Calculated results with some random noise added

With approximate HSE06, we obtain for Zn at the Al position (Zn_{Al}) in AlN (aluminium nitride) an E(0/-) - E_VBM of 0.85 eV. With approximate HSE06, we obtain for Ba on Hf's site next to interstitial H in monoclinic HfO2 in P21/c (remark: the host may rearrange around Ba_Hf–H_i(+1)) an E(+/-) - E_VBM of 1.16 eV. With approximate HSE06, we obtain for N on O's site next to Si on Zr's site in monoclinic ZrO2 in P21/c (remark: N_O–Si_Zr(+4) has rearranged away from the named sites) an E(4+/3+) - E_VBM of 1.54 eV.